Surrogate-model predictions

## R-3m NaErS2(0001)/Amm2 BaTiO3(100)
estimated r2SCAN+rVV10 results
work of separation: 0.85 J m⁻²

## Cmcm SrSn(010) on I4/mcm TlInTe2(110)
estimated r2SCAN+rVV10 results
remark: this method failed a lab check: work of separation
work of separation: 0.92 J m⁻²

## Fd-3m LaRh2(110)/P4/mcc TaTe4(110)
estimated r2SCAN+rVV10 results
work of separation: 2.09 J m⁻²

## Pm-3m MgPd(110) on Pmmn CuTe(001)
estimated r2SCAN+rVV10 results
work of separation: 0.98 J m⁻²